Estimated by a model fitted to DFT

| formula | case | method | binding energy when E_F lies at mid-gap [eV] |
|---|---|---|---|
| SiGe, ordered as zinc blende (the real alloy is random) | Sc on Si's site next to interstitial C | ML-HSE06 | 0.54 |